Approximate values from a learned model for known or invented materials

formula; functional; remark; formation energy [eV/atom]
amorphous SiO2-MgO-TiO2 (molar ratio 55:37:8); ML-r2SCAN; a learned potential made the glass; -2.94
amorphous As64Mg28Sr8 oxide; ML-r2SCAN; a learned potential made the glass; -2.27
amorphous As47Te43Ga10; ML-r2SCAN+D3; a learned potential made the glass; 0.03
amorphous Se46Ge22As19Si13; ML-r2SCAN+D3; a learned potential made the glass; -0.15